Surrogate-model predictions

ML-estimated r²SCAN+rVV10 run on P-3m1 CaMg2N2(10-11) on P-3m1 Ag2BaS2(10-11) finished: interfacial work of separation = 0.71 J m-2
ML-estimated r²SCAN+rVV10 run on I41/amd YSi2(001) on Pnnm PtGe2(101) finished: interfacial work of separation = 2 J m-2
ML-estimated r²SCAN+rVV10 run on arsenic triselenide (010) deposited on barium stannate (110) finished: interfacial work of separation = 0.64 J m-2
ML-estimated r²SCAN+rVV10 run on Cmcm Pd3Te2(021) on Fm-3m ThO2(111) (remark: this method failed a lab check: work of separation) finished: interfacial work of separation = 0.8 J m-2
ML-estimated r²SCAN+rVV10 run on protactinium(101) deposited on Ba₂Nb₅O₉(001) finished: interfacial work of separation = 2.71 J m-2
ML-estimated r²SCAN+rVV10 run on Ti-terminated Ti₂SC(0001) (211 MAX type) with a nickel(001) overlayer (remark: this method has passed no lab check, and failed one on pairs that react) finished: interfacial work of separation = 5.14 J m-2
ML-estimated r²SCAN+rVV10 run on Y₃Ge₄(001) deposited on CaZn₂P₂(0001) (remark: this method failed a lab check: work of separation) finished: interfacial work of separation = 1.36 J m-2
ML-estimated r²SCAN+rVV10 run on Mn₃Ga(001) deposited on Nb₂AlC(0001) finished: interfacial work of separation = 4.32 J m-2
ML-estimated r²SCAN+rVV10 run on nickel disilicide (111) deposited on TmAu(110) finished: interfacial work of separation = 2.61 J m-2
ML-estimated r²SCAN+rVV10 run on R-3m PtCoO2(01-12) on Fddd SrN6(011) (remark: this method failed a lab check: work of separation) finished: interfacial work of separation = 0.95 J m-2
ML-estimated r²SCAN+rVV10 run on LaRu₂(100) deposited on rhodium(III) oxide (100) (remark: this method failed a lab check: work of separation) finished: interfacial work of separation = 3.74 J m-2
ML-estimated r²SCAN+rVV10 run on ilmenite-type calcium stannate (011̄2) deposited on RbSmO₂(0001) finished: interfacial work of separation = 0.35 J m-2
ML-estimated r²SCAN+rVV10 run on Ag₃Sn(100) deposited on zinc chromite (111) (remark: this method failed a lab check: work of separation) finished: interfacial work of separation = 1.26 J m-2
ML-estimated r²SCAN+rVV10 run on palladium diarsenide (110) deposited on V₃Sb(110) finished: interfacial work of separation = 4.15 J m-2
ML-estimated r²SCAN+rVV10 run on R-3m Y2C(0001) on I41/amd TiO2(101) (remark: this method failed a lab check: work of separation) finished: interfacial work of separation = 2.68 J m-2
ML-estimated r²SCAN+rVV10 run on I41/a BaWO4(101) on I4/mcm TlSe(100) finished: interfacial work of separation = 0.27 J m-2
ML-estimated r²SCAN+rVV10 run on antimony(0001) deposited on MgAl₂Se₄(0001) (remark: this method failed a lab check: work of separation) finished: interfacial work of separation = 0.22 J m-2
ML-estimated r²SCAN+rVV10 run on titanium digermanide (010) deposited on iron monosilicide (110) (remark: this method failed a lab check: work of separation) finished: interfacial work of separation = 2.75 J m-2
ML-estimated r²SCAN+rVV10 run on Pnma Sb2S3(100) on F-43m ScPdSb(110) finished: interfacial work of separation = 1 J m-2
ML-estimated r²SCAN+rVV10 run on TbMg(110) deposited on trigonal silica(101̄0) (remark: this method failed a lab check: work of separation) finished: interfacial work of separation = 3.41 J m-2
ML-estimated r²SCAN+rVV10 run on dititanium oxide (101̄0) deposited on K₂MgH₄(001) (remark: this method failed a lab check: work of separation) finished: interfacial work of separation = 0.75 J m-2
ML-estimated r²SCAN+rVV10 run on Pt₆Si₅(001) deposited on BaAg₅(101̄0) finished: interfacial work of separation = 2 J m-2
ML-estimated r²SCAN+rVV10 run on Pm-3m SrHg(111) on Pm-3m Pd3Sn(100) finished: interfacial work of separation = 2.55 J m-2
ML-estimated r²SCAN+rVV10 run on nickel monoaluminide (110) deposited on calcium bromide (010) (remark: this method failed a lab check: work of separation) finished: interfacial work of separation = 0.3 J m-2